Wherever a method is named below, the value is a machine-learned estimate of what it would give, not a calculation or measurement. Some random noise has been added.

The segregation energy (final minus initial energy as the dopant leaves the semiconductor interior for the best interface site) for magnesium on a host lattice site at the buried interface of NiGe-covered Si (100) (remark: an idealized interface), according to estimated DFT-r2SCAN, is about -3.4 eV.
The estimated DFT-r2SCAN functional places the interfacial dopant segregation energy for substitutional nitrogen at the interface of Si (110) with an overlayer of GdSi2 (ThSi2 type) (remark: an idealized interface) at -3.9 eV.
Modelling indium on a host lattice site at the boundary between SiGe (100) and a film of a-ScTaO4 (remark: an idealized interface; a learned potential made the glass) with estimated DFT-r2SCAN, one finds that the dopant segregation energy (best interface site relative to the semiconductor interior, negative if the interface is preferred) is about -0.2 eV.
Entry for one selenium atom in place of a host Ge atom at the buried interface of RhSi-covered Ge (100) (remark: an idealized interface): estimated DFT-r2SCAN bulk-to-interface segregation energy = -1.81 eV.
Estimated DFT-r2SCAN puts the segregation energy (best interface site versus semiconductor bulk, negative values favour pile-up) for one zirconium atom in an interstitial position in the interfacial region of Mg/Si (100) (remark: an idealized interface) at -1.4 eV.
Estimated DFT-r2SCAN puts the dopant segregation energy (best interface site relative to the semiconductor interior, negative if the interface is preferred) for substitutional indium on the Ge site in the interfacial region of VSn2 (relaxed from COD 1528218)/Ge (111) (remark: an idealized interface) at -0.8 eV.
Within estimated DFT-r2SCAN, the dopant segregation energy (positive if the dopant prefers the semiconductor interior to every interface site) for the N_i defect at the plane of contact between PdGe and Si (100) (remark: an idealized interface) comes to about -0.7 eV.
Property: segregation energy (negative when the best interface site is more stable than a site inside the semiconductor); system: an extra titanium atom between lattice sites where YGa2 (relaxed from COD 1523117) meets Si (111) (remark: an idealized interface); estimated DFT-r2SCAN value: -0.26 eV.
